Machine-learning estimates, not calculations

Within ML-r²SCAN+rVV10, CaI₂(0001) covered by SrUO₄(011̄2) is found to have a work of interfacial separation of 0.23 J m-2.